| compound | space group | method | result |
|---|---|---|---|
| Y2Ni3GaSn4 | Cmmm, #65 | ML-r2SCAN meta-GGA | bulk modulus B_0 99 GPa |
| Ta3ZnBa(151) | Cmcm, #63 | ML-r2SCAN meta-GGA | E_surf 0.75 J/m^2 |